Surrogate-model predictions

A-lanthana, C_{O}-Ti_{La} by ML-predicted HSE06 (remark: shallow levels aren't counted) → transition level below conduction band (+5/+3) 2.61 eV
4H-SiC [P63mc], C on Si's site next to interstitial Fe by estimated HSE06 (remark: shallow levels aren't counted) → transition level below conduction band (+1/0) 0.75 eV